Learned estimates of DFT results for known or invented materials (not calculations)

At the ML-r²SCAN level, Sr3Rh2CuGa3 (P-62m, No. 189) shows a maximum plasma frequency of 4.4 eV.

According to ML-r²SCAN, MnNiRhPt (I-4m2, No. 119) has a maximum plasma frequency of 4.2 eV.

According to ML-r²SCAN, TiNbPt6 (P4/mmm, No. 123) has a maximum plasma frequency of 3.1 eV.

At the ML-r²SCAN level, Y2ScSN (P4/mmm, No. 123) shows a maximum plasma frequency of 3.5 eV.

According to ML-r²SCAN, SrLa3Al8Cu4Pd4 (P4/nmm) has a maximum plasma frequency of 4.8 eV.

At the ML-r²SCAN level, Zr3Pd4P3 (Pnma) shows a maximum plasma frequency of 2.1 eV.

At the ML-r²SCAN level, Y6In2N (R3, No. 146) shows a maximum plasma frequency of 1.7 eV.

According to ML-r²SCAN, Au5Si2P2 (C2/m) has a maximum plasma frequency of 4.3 eV.

According to ML-r²SCAN, LaGaGeB4Ru4 (P1, No. 1) has a maximum plasma frequency of 2.4 eV.

At the ML-r²SCAN level, CrBi3Te3RuRh7 (Cm) shows a maximum plasma frequency of 2.6 eV.

At the ML-r²SCAN level, Sr3ZnRhO6 (R-3c) shows a maximum plasma frequency of 1.1 eV.

According to ML-r²SCAN, Al25Ni4Ag25Pt6 (P4/m, No. 83) has a maximum plasma frequency of 5.8 eV.

According to ML-r²SCAN, Sr3Cu2Ga (P4/mmm, No. 123) has a maximum plasma frequency of 4.8 eV.

According to ML-r2SCAN+rVV10, Zn2SnSb3 (Cc) has a maximum plasma frequency of 3.5 eV.

According to ML-r²SCAN, La2Rh4Sn3 (Cmce, No. 64) has a maximum plasma frequency of 2.8 eV.

At the ML-r²SCAN level, Sc2ZnIn8 (P4/mmm, No. 123) shows a maximum plasma frequency of 5.2 eV.

At the ML-r²SCAN level, Ti3MoRu (Cmcm) shows a maximum plasma frequency of 4.2 eV.

According to ML-r²SCAN, LaNi2Ba5 (Immm) has a maximum plasma frequency of 2.2 eV.

According to ML-r²SCAN, Hf2Al8Co4Ni7 (Pmmm, No. 47) has a maximum plasma frequency of 3.5 eV.

According to ML-r²SCAN, Sr2Au4InSi3 (P-4m2, No. 115) has a maximum plasma frequency of 5.6 eV.

According to ML-r²SCAN, Pt2GeBi3 (P21, No. 4) has a maximum plasma frequency of 3.8 eV.

According to ML-r²SCAN, Ba2Al10Zn2Co3Ag (P4/mmm) has a maximum plasma frequency of 4.1 eV.

At the ML-r²SCAN level, NdAl2Ge2 (P-3m1) shows a maximum plasma frequency of 5.6 eV.

At the ML-r²SCAN level, Y8Zr2ZnIn2Ni7 (C2/m, No. 12) shows a maximum plasma frequency of 3.0 eV.

At the ML-r²SCAN level, Ti2NbCo9 (R-3m) shows a maximum plasma frequency of 3.1 eV.

At the ML-r2SCAN+rVV10 level, La3InGa3Bi9Se2S6 (C2/m) shows a maximum plasma frequency of 3.0 eV.

At the ML-r²SCAN level, Ba2Sn4Ge5 (Fmmm) shows a maximum plasma frequency of 3.9 eV.

At the ML-r²SCAN level, Y4MgIn4AgSn2 (P-3, No. 147) shows a maximum plasma frequency of 3.0 eV.

According to ML-r²SCAN, Zn6IrPd5 (Cmmm) has a maximum plasma frequency of 6.3 eV.

According to ML-r²SCAN, Nb8Pt (I4/mmm, No. 139) has a maximum plasma frequency of 5.7 eV.

At the ML-r²SCAN level, Y2LaNi2 (Immm) shows a maximum plasma frequency of 3.8 eV.

At the ML-r²SCAN level, HfAl2Fe4Co3RuPt (I-4m2) shows a maximum plasma frequency of 4.1 eV.